# Properties predicted by machine learning for real and hypothetical materials

We ran ML-r2SCAN+U on CuBr2 (Pbca, orthorhombic) (remark: without LO-TO splitting) and found that its ω_max(Γ) is 250 cm⁻¹.

We ran ML-r2SCAN+rVV10 on amorphous Ba-doped SrO (18 cation % Ba) (remark: a learned potential made the glass) and found that its formation energy is -2.8 eV per atom.

We ran ML-HSE06 hybrid DFT on Cs2RaMo2O8 (R-3m) and found that its optical permittivity ε_opt is 2.9.

When a (101)-oriented surface of InHg2AuS4 (I-42m, tetragonal) is calculated with ML-r2SCAN+rVV10, the surface energy per unit area is 0.4 J m-2.

We ran ML-G0W0 with spin-orbit coupling on K6Bi4Te12Se3 (Cmc21, orthorhombic) and found that its estimated band gap is 0.9 eV.

When a (103)-oriented surface of Sc4CuAg3 (P4/mmm, tetragonal) is calculated with ML-r2SCAN+rVV10, the surface energy per unit area is 1.5 J m-2.

We ran ML-r2SCAN meta-GGA on SrZrTi2O7 (P-1, triclinic) and found that its CBM effective mass is 6 m0.

We ran ML-HSE06 hybrid DFT on WRe2Au (Fm-3m, cubic) and found that its enthalpy of formation is 0.3 eV per atom.